Surrogate-model predictions

SiC in F-43m, N migration by the vacancy mechanism, 3C, on Si's site, paired with a vacancy of Si, charge 0 by ML-predicted HSE06 => migration barrier 6.79 eV
Si in Fd-3m, Y migration by the vacancy mechanism, diamond-cubic, on Si's site, paired with a vacancy of Si, charge -1 by ML-predicted HSE06 => migration enthalpy 2.63 eV
Ga2O3, Ni in interstitial configuration carrying total charge +3, β-phase by surrogate r2SCAN => kinetic barrier to long-range diffusion 0.62 eV
TiO2 in P42/mnm, +2 state of Mo atom at an interstitial site, rutile by ML-estimated r2SCAN => migration barrier 1.67 eV
Si3N4, interstitial Ag atom with charge +2, β-phase by surrogate HSE06 => energy barrier for diffusion (excluding formation) 0.16 eV
La2O3 in P-3m1, Cl migration by the interstitial mechanism, hexagonal, charge +3 by ML-estimated r2SCAN => diffusion barrier 1.56 eV
ZrO2 in P42/nmc, Nb on Zr moving with a neighbouring V_Zr [-3], tetragonal by ML-r2SCAN => migration barrier 3.37 eV
Al2O3 in C2/m, vacancy-mediated Na_Al (V_Al partner) with charge -5, θ-phase by ML-predicted HSE06 => migration barrier 2.7 eV